Estimates for ideal, clean interfaces

Task: estimate the ML-estimated r2SCAN+rVV10 result for Fm-3m NbN(100) on I4/mmm Ba3In2O6(001) (remark: this method failed a lab check: work of separation).
Answer: work of separation per unit area 1.36 J/m^2

Task: estimate the ML-estimated r2SCAN+rVV10 result for Fm-3m SrF2(110) on I-4 ZnAl2Te4(100).
Answer: work of separation per unit area 0.16 J/m^2

Q: What does ML-estimated r2SCAN+rVV10 give for the vanadium(110)/yttrium antimonide (100) interface?
A: The work of separation per unit area is 2.53 J/m^2.

Q: What does ML-estimated r2SCAN+rVV10 give for the hafnium diboride (101̄1)/strontium zinc oxide (100) interface (remark: this method failed a lab check: work of separation)?
A: The work of separation per unit area is 1.46 J/m^2.

Q: What does ML-estimated r2SCAN+rVV10 give for the vanadium diboride (101̄1)/scandium monoselenide (100) interface?
A: The work of separation per unit area is 1.89 J/m^2.

Q: What does ML-estimated r2SCAN+rVV10 give for the barium zirconate (110)/tin monosulfide (100) interface?
A: The work of separation per unit area is 0.48 J/m^2.

Task: estimate the ML-estimated r2SCAN+rVV10 result for Fm-3m Al(100) on Fm-3m CrN(100) (remark: this method failed a lab check: work of separation).
Answer: work of separation per unit area 1.41 J/m^2

Q: What does ML-estimated r2SCAN+rVV10 give for Pbcn W2C(111) on Fm-3m Au(111)?
A: The work of separation per unit area is 3.43 J/m^2.